Estimates for ideal, clean interfaces

| Crystal | Functional | Remark | W_sep [J m-2] |
|---|---|---|---|
| Cd(0001) in contact with NaTaO3(010) | ML-estimated r2SCAN+rVV10 | this method failed a lab check: a work of adhesion's change between two substrates | 0.45 |
| Rh(110) deposited on Co2AlSi2(0001) | ML-estimated r2SCAN+rVV10 | - | 4.85 |
| Pnma YCrO3(100) on Pm-3m CsAu(110) | ML-estimated r2SCAN+rVV10 | - | 0.92 |
| CuAl(10-1) deposited on YPt3(100) | ML-estimated r2SCAN+rVV10 | - | 4.61 |